Surrogate-model predictions

Formula, Space group, Case, Theory, Remark, Result
θ-Al2O3, C2/m, As on Al's site next to Sb on Al's site, ML-HSE06 hybrid DFT, shallow levels aren't counted, transition level below conduction band (+4/+2) 4.46 eV
InGaZnO4, P2/m, "Ti on Zn's site next to interstitial F, an ordered alloy", ML-HSE06 hybrid DFT, shallow levels aren't counted, transition level below conduction band (+2/+1) 2.82 eV
wurtzite AlN, #186, complex of an Al antisite on the N site and a Si dopant on an Al site, ML-predicted HSE06 hybrid DFT, shallow levels aren't counted, transition level below conduction band (0/-1) 1.57 eV
hexagonal GaN, -, complex of a W dopant on a Ga site and Cu at an interstitial site, ML-predicted HSE06 hybrid DFT, shallow levels aren't counted, transition level below conduction band (+3/+2) 1.99 eV
diamond-cubic Ge, #227, Zn-vacancy complex, ML-HSE06 hybrid DFT, shallow levels aren't counted, transition level below conduction band (-2/-3) 0.11 eV
wurtzite ZnO, P63mc, Lu on Zn's site next to Sn on Zn's site, estimated HSE06 hybrid DFT, shallow levels aren't counted, transition level below conduction band (+3/+2) 0.61 eV
alpha-quartz GeO2, -, complex of a S dopant on an O site and Be at an interstitial site, estimated HSE06 hybrid DFT, shallow levels aren't counted, transition level below conduction band (+2/0) 1.16 eV
4H-SiC, -, complex of an Au dopant on a C site and a C antisite on the Si site, ML-predicted HSE06 hybrid DFT, shallow levels aren't counted, transition level below conduction band (-1/-2) 0.62 eV